Rough figures, taken from calculations and perturbed at random

| compound | space group | case | method | remark | result |
|---|---|---|---|---|---|
| cubic Sc2O3 | Ia-3 | substitutional Si on the Sc site adjacent to one H atom in an interstitial position | approximate HSE06 | - | binding energy at E_F = the conduction band's bottom -0.34 eV |
| m-HfO2 | - | nearest-neighbor pair of substitutional Lu on the Hf sublattice and substitutional Lu on the Hf sublattice | approximate HSE06 | the host may rearrange around Lu_Hf–Lu_Hf(+1); a lower state of Lu_Hf–Lu_Hf(+1) may be missing | Fermi-level-dependent binding energy at the host's own trapped hole's level 1.04 eV |